Neural-network predictions for materials that may not exist (not calculations).

| Compound | Functional | Remark | Work of separation (WoS) [J m-2] |
|---|---|---|---|
| Pt(111) on Ta-terminated Ta₂B(001) | ML-r2SCAN+rVV10 | this method failed a lab check | 6.0 |
| Bi(0001) on ZrSi(111) | ML-r2SCAN+rVV10 | this method failed a lab check | 0.9 |
| Sr(001) on YTaO4(−111) (M′-fergusonite structure) | ML-r2SCAN+rVV10 | this method failed a lab check | 0.9 |
| Ca(001) on S-terminated Ti₂SC(0001) | ML-r2SCAN+rVV10 | this method failed a lab check | 2.3 |
| Rh(001) on CoSi(001) (FeSi structure) | ML-r2SCAN+rVV10 | this method failed a lab check | 4.8 |
| Co(0001) on TaB(111) | ML-r2SCAN+rVV10 | this method failed a lab check | 4.7 |
| Pt(001) on Ti2N(111) (anti-rutile structure) | ML-r2SCAN+rVV10 | this method failed a lab check | 4.7 |
| Ir(111) on WSi₂(101) | ML-r2SCAN+rVV10 | this method failed a lab check | 4.6 |
| Na(110) on rutile-structured TiO₂(100) | ML-r2SCAN+rVV10 | this method failed a lab check | 1.1 |
| Sc(0001) on Hf-terminated SrHfO₃(101) | ML-r2SCAN+rVV10 | this method failed a lab check | 2.0 |
| Ta(110) on Mo₂C(110) | ML-r2SCAN+rVV10 | this method failed a lab check | 4.9 |
| Zn(0001) on HfC(110) | ML-r2SCAN+rVV10 | this method failed a lab check | 3.0 |